Surrogate-model predictions

{"formula": "litharge-type SnO", "case": "single K atom replacing Sn with the B-on-Sn substitution as its nearest neighbour", "xc": "estimated HSE06", "binding energy (positive if they attract) (between neutral defects) [eV]": 1.2}
{"formula": "HfSiO4", "sg": "I41/amd", "case": "Te occupying one O site adjacent to C at an interstitial site", "xc": "estimated HSE06", "neutral-state association energy [eV]": 1.26}